* AlAs/AlP0.1875Sb0.8125 heterojunction on a (110) AlP0.5Sb0.5 substrate: ML-HSE06 + SOC (remark: this method failed a lab check) CBO (AlSb0.8125P0.1875 − AlAs) -0.07 eV
* InSb0.0625As0.9375/Mg0.25Cd0.75Se heterojunction on a (110) GaSb substrate: ML-HSE06 + SOC (remark: this method failed a lab check) CBO (Cd0.75Mg0.25Se − InAs0.9375Sb0.0625) 0.53 eV
* Cd0.5625Zn0.4375Se/CdSe heterojunction on a (001) Zn0.5Cd0.5Se substrate: ML-HSE06 + SOC (remark: this method failed a lab check) CBO (CdSe − Zn0.4375Cd0.5625Se) -0.29 eV
* InP/InAs0.1875P0.8125 on GaSb(001): ML-HSE06 + SOC (remark: this method failed a lab check) CBO (InAs0.1875P0.8125 − InP) -0.08 eV
* Ge0.53125Si0.46875/Ge heterojunction on a (110) Si0.625Ge0.375 substrate: ML-HSE06 + SOC (remark: this method failed a lab check) CBO (Ge − Si0.46875Ge0.53125) 0.07 eV
* InAs/Al0.6875In0.3125Sb heterojunction on a (001) In0.625Al0.375As substrate: ML-HSE06 + SOC (remark: this method failed a lab check) CBO (In0.3125Al0.6875Sb − InAs) 1.10 eV
* GaAs0.25Sb0.75/AlAs0.5625Sb0.4375 on GaSb(001): ML-HSE06 + SOC (remark: this method failed a lab check) CBO (AlAs0.5625Sb0.4375 − GaAs0.25Sb0.75) 0.37 eV
* Hg0.0625Mg0.9375Se0.625Te0.375/CdSe heterojunction on a (001) GaP0.1875Sb0.8125 substrate: ML-HSE06 + SOC (remark: this method failed a lab check) CBO (CdSe − Hg0.0625Mg0.9375Se0.625Te0.375) -1.16 eV
* Zn0.4375Cd0.5625Se/GaAs0.3125Sb0.6875 on In0.375Al0.625As(001): ML-HSE06 + SOC (remark: this method failed a lab check) CBO (GaAs0.3125Sb0.6875 − Zn0.4375Cd0.5625Se) 0.46 eV
* CdTe0.9375S0.0625/CdTe heterojunction on a (110) CdTe substrate: ML-HSE06 + SOC (remark: this method failed a lab check) CBO (CdTe − CdS0.0625Te0.9375) 0.13 eV
* InP0.625As0.375/In0.1875Al0.8125As0.3125Sb0.6875 heterojunction on a (110) InP substrate: ML-HSE06 + SOC (remark: this method failed a lab check) CBO (In0.1875Al0.8125As0.3125Sb0.6875 − InAs0.375P0.625) 0.63 eV
* Cd0.3125Zn0.6875Se/ZnTe0.5625S0.4375 heterojunction on a (110) InP substrate: ML-HSE06 + SOC (remark: this method failed a lab check) CBO (ZnS0.4375Te0.5625 − Zn0.6875Cd0.3125Se) 0.55 eV
* Ge0.5Si0.5/Ge0.46875Si0.53125 heterojunction on a (001) Si0.34375Ge0.65625 substrate: ML-HSE06 + SOC (remark: this method failed a lab check) CBO (Si0.53125Ge0.46875 − Si0.5Ge0.5) -0.04 eV
* MgSe0.5625S0.4375/InP0.5625As0.4375 heterojunction on a (001) In0.4375Ga0.5625P substrate: ML-HSE06 + SOC (remark: this method failed a lab check) CBO (InAs0.4375P0.5625 − MgS0.4375Se0.5625) -0.83 eV
* Sn0.03125Si0.96875/Sn0.625Si0.375 heterojunction on a (001) Si0.03Ge0.97 substrate: ML-HSE06 + SOC (remark: this method failed a lab check) CBO (Si0.375Sn0.625 − Si0.96875Sn0.03125) 0.54 eV
* GaAs/In0.5625Ga0.4375As0.5625P0.4375 heterojunction on a (001) InP substrate: ML-HSE06 + SOC (remark: this method failed a lab check) CBO (In0.5625Ga0.4375As0.5625P0.4375 − GaAs) -0.03 eV
* Ge0.625Si0.375/Ge0.125Si0.875 heterojunction on a (110) GaAs substrate: ML-HSE06 + SOC (remark: this method failed a lab check) CBO (Si0.875Ge0.125 − Si0.375Ge0.625) -0.31 eV
* Cd0.4375Mg0.5625S0.25Se0.75/Al0.5625In0.4375As heterojunction on a (001) In0.875Al0.125As substrate: ML-HSE06 + SOC (remark: this method failed a lab check) CBO (In0.4375Al0.5625As − Cd0.4375Mg0.5625S0.25Se0.75) 0.00 eV
* Al0.75Ga0.25P/In0.5625Ga0.4375P on GaAs(001): ML-HSE06 + SOC (remark: this method failed a lab check) CBO (In0.5625Ga0.4375P − Al0.75Ga0.25P) 0.29 eV
* In0.25Ga0.75As0.125Sb0.875/In0.5Ga0.5P0.3125Sb0.6875 heterojunction on a (001) GaSb substrate: ML-HSE06 + SOC (remark: this method failed a lab check) CBO (In0.5Ga0.5P0.3125Sb0.6875 − In0.25Ga0.75As0.125Sb0.875) -0.06 eV
* Al0.9375Ga0.0625As0.3125P0.6875/In0.125Al0.8125Ga0.0625P on In0.375Al0.625As(001): ML-HSE06 + SOC (remark: this method failed a lab check) CBO (In0.125Al0.8125Ga0.0625P − Al0.9375Ga0.0625As0.3125P0.6875) 0.02 eV
* InAs/AlSb0.4375P0.5625 heterojunction on a (110) GaSb substrate: ML-HSE06 + SOC (remark: this method failed a lab check) CBO (AlP0.5625Sb0.4375 − InAs) 0.80 eV
* Ga0.75In0.25As/Mg0.75Hg0.25S heterojunction on a (001) GaAs substrate: ML-HSE06 + SOC (remark: this method failed a lab check) CBO (Hg0.25Mg0.75S − In0.25Ga0.75As) 0.06 eV
* ZnTe/InAs0.125P0.75Sb0.125 heterojunction on a (001) ZnTe substrate: ML-HSE06 + SOC (remark: this method failed a lab check) CBO (InAs0.125P0.75Sb0.125 − ZnTe) -1.25 eV